* CuP2O6 [C2/m, no. 12]: ML-r2SCAN+U+rVV10 magnetisation 0.006 T